Rough figures, taken from calculations and perturbed at random

[approximate HSE06] m-hafnium(IV) oxide, barium–zirconium complex (BaHf–ZrHf) (remark: the host may rearrange around Ba_Hf–Zr_Hf(0); the host may rearrange around Ba_Hf(0)): binding energy (positive if bound) for Ba_Hf^{0} + Zr_Hf^{0} -> (Ba_Hf–Zr_Hf)^{0} = 0.25 eV
[approximate HSE06] hexagonal gallium mononitride, carbon–silicon complex (CGa–SiGa): binding energy (positive if bound) for Fermi level at the conduction band minimum = 0.6 eV